README: all listed values are machine-learned estimates of what the stated method would give and should not be cited as calculations or measurements. Some random noise has been added.

For the H_i defect at the buried interface of hafnium (hcp)-covered silicon (110) (remark: an idealized interface), the dopant segregation energy (positive if the dopant prefers the semiconductor interior to every interface site) at the ML-estimated r²SCAN level of theory is -2.1 eV.
Here the bulk-to-interface segregation energy for Pt2Ge on germanium (001) with the Na interstitial at the interface (remark: an idealized interface) is given by ML-estimated r²SCAN as -1.13 eV.
The short answer is that the ML-estimated r²SCAN best-site segregation energy (interface minus semiconductor interior) for the B_Ge substitutional defect at the interface between scandium monogermanide and germanium (001) (remark: an idealized interface) is -1.0 eV.
Estimated best-site segregation energy (interface minus semiconductor interior) for Be on a host lattice site at the interface between rhodium and germanium (110) (remark: an idealized interface) (ML-estimated r²SCAN): -1.1 eV.
This section concerns the As-on-Ge substitution at the interface of Pd2Ge (Fe2P type) on germanium (111) (remark: an idealized interface), whose segregation energy (final minus initial energy as the dopant leaves the semiconductor interior for the best interface site) in ML-estimated r²SCAN is -0.95 eV.
